Learned estimates of DFT results for materials that may not exist (not calculations)

| formula | space group | system | theory | remark | result |
|---|---|---|---|---|---|
| Cu(111) on C-ended Ti3AlC(111) (antiperovskite structure) | - | - | ML-r2SCAN+rVV10 | this method failed a lab check | work of separation 3.6 J/m² |
| In0.375Al0.375Ga0.25N/In0.1875Al0.8125N heterostructure (substrate: AlN(0001)) | - | - | ML-HSE06+SOC | this method failed a lab check | electron barrier from the first layer into the second 0.9 eV |
| SiO2 | P3_121 | (01-11) facet, from the bulk band edges | ML-DFT-HSE06 | - | ionization potential 10.2 eV |
| CuZn(110) contact to monolayer tungsten diselenide | - | - | ML-r2SCAN+rVV10 | - | unrelaxed work of separation 0.6 J/m² |
| V2CuGe2 | P4/mmm | (001) facet | an ML model of the study of adsorption in HSE06+D4 (starting from r2SCAN's structures) | - | adsorption energy of H by HSE06+D4 -0.5 eV |
| Fm-3m lead sulfide (100) grown on P4/nmm Tm2OS2(001) | - | - | ML-r2SCAN+rVV10 with HSE06 band edges | 4f levels left out | valence offset (film less substrate) 1.3 eV |
| ZnIn2O4 | P2_1/c | neutral Va_O, O-rich regime | ML-DFT-r2SCAN | - | formation energy 3.8 eV |
| C2/m In2Ge2O7(010) on Fd-3m Si(111) | - | - | ML-r2SCAN+rVV10 with HSE06 band edges | - | valence offset (film less substrate) -3.3 eV |
| scandium trialuminide (111)/β-YF3-structured yttrium fluoride (111) stack | - | - | ML-r2SCAN+rVV10 with HSE06 band edges | - | electron barrier 3.4 eV |
| Ta7V6 | R-3m | (10-17) facet | ML-DFT-r2SCAN | - | surface energy 2.8 J/m2 |
| AgInSe2 | I-42d | Zn_In | ML-r2SCAN+rVV10 with HSE06 band edges | further charges may be stable | transition level above valence band (0/-1) 0.0 eV |
| La2GaSbPt8 | P-4m2 | (001) facet | ML-DFT-r2SCAN | - | work function 4.4 eV |
| Ir3ZnPd2 | P4/mmm | - | ML-DFT-PBEsol | - | formation energy 0.0 eV/atom |
| R-3m GaGeTe(0001) on R-3c Al2O3(0001) | - | - | ML-r2SCAN+rVV10 | this method failed a lab check | work of separation 0.4 J/m² |
| B8Li7CuBrN3 | P-1 | - | ML-DFT-HSE06 | - | predicted band gap 1.0 eV |
| Sr2HfS5 | R-3m | - | ML-DFT-r2SCAN | - | formation energy -1.8 eV/atom |
| MgCr(SO4)2 | C2/m | - | ML-PBEsol+U | - | electronic permittivity 2.9 |
| ordered Cs0.75K0.25NaLiTlF6 | R3c | - | ML-DFT-r2SCAN | - | shear modulus 18 GPa |
| CoBr3 in bilayer form | - | - | ML-r2SCAN+rVV10 | this method failed a lab check | work of separation 0.22 J/m² |
| amorphous Al60Au24Hf16 oxide | - | - | ML-DFT-r2SCAN | a learned potential made the glass | static dielectric constant 12 |
| Ti2AlO6 | Pbcn | (110) facet | ML-RPBE | - | adsorption energy of S by RPBE 0.3 eV |
| amorphous Sb43Al44S13 oxide | - | - | ML-r2SCAN+rVV10 | a learned potential made the glass | Young's modulus 94 GPa |
| BaMn2Cu4Ni2Ge4 | Amm2 | - | ML-DFT-r2SCAN | - | bulk modulus 95 GPa |
| MgS0.8125Se0.1875/In0.1875Ga0.8125As heterostructure (substrate: AlAs(001)) | - | - | ML-HSE06+SOC | this method failed a lab check | hole barrier from the first layer into the second -2.3 eV |